Formula  Space group  Method  Coefficient of direct absorption for 589 nm light [per μm]
Li$_{6}$Na$_{3}$SbP$_{2}$  No. 71  ML-r2SCAN+rVV10 shifted to the HSE06 gap  0.7